Machine-learning estimates, not calculations

[ML-predicted r2SCAN+rVV10] rhombohedral BaNiF6(10-10) grown on monoclinic HfO2(10-1): work of separation (WoS) = 1.01 J m-2
[ML-predicted r2SCAN+rVV10] hexagonal YCu5(10-10) grown on tetragonal FePd(101): work of separation (WoS) = 3.06 J m-2
[ML-predicted r2SCAN+rVV10] cubic DyH2(111) grown on trigonal SiTe2(0001): work of separation (WoS) = 1.68 J m-2
[ML-predicted r2SCAN+rVV10] cubic Co2FeSi(110) grown on tetragonal ZnF2(110) (remark: this method failed a lab check: work of separation): work of separation (WoS) = 0.78 J m-2
[ML-predicted r2SCAN+rVV10] tetragonal ZrSiS(001) grown on rhombohedral PdCoO2(0001): work of separation (WoS) = 2.86 J m-2
[ML-predicted r2SCAN+rVV10] orthorhombic Nb2B3(010) grown on cubic SiC2N4(110) (remark: this method failed a lab check: work of separation): work of separation (WoS) = 1.22 J m-2
[ML-predicted r2SCAN+rVV10] Im-3m Mo(100) on Cmcm KCuO2(110) (remark: this method failed a lab check: work of separation): work of separation (WoS) = 4.04 J m-2
[ML-predicted r2SCAN+rVV10] hexagonal ThNi2(10-10) grown on TiSi2(010) (Fddd): work of separation (WoS) = 4.73 J m-2
[ML-predicted r2SCAN+rVV10] rhombohedral BiFeO3(11-20) grown on cubic LuNiSb(110): work of separation (WoS) = 2.31 J m-2
[ML-predicted r2SCAN+rVV10] trigonal Ge2Sb2Te5(0001) grown on cubic GaSb(111)A: work of separation (WoS) = 0.45 J m-2
[ML-predicted r2SCAN+rVV10] Fe(110)/B-terminated AlB2(0001) (aluminium diboride type) interface (remark: this method has passed no lab check, and failed one on pairs that react): interfacial cleavage energy = 4.35 J m-2
[ML-predicted r2SCAN+rVV10] tetragonal Pa(101) grown on cubic CdS(110) (remark: this method failed a lab check: work of separation): work of separation (WoS) = 2.37 J m-2
[ML-predicted r2SCAN+rVV10] tetragonal Nb4O5(100) grown on cubic VIr3(110): work of separation (WoS) = 4.47 J m-2
[ML-predicted r2SCAN+rVV10] hexagonal ZrB2(0001) grown on cubic HoTl(111): work of separation (WoS) = 3.92 J m-2
[ML-predicted r2SCAN+rVV10] hexagonal La(0001) grown on tetragonal TiAl3(101): work of separation (WoS) = 2.67 J m-2
[ML-predicted r2SCAN+rVV10] Fm-3m PrH2(110) on P21/m Nb2Se3(10-1): work of separation (WoS) = 1.31 J m-2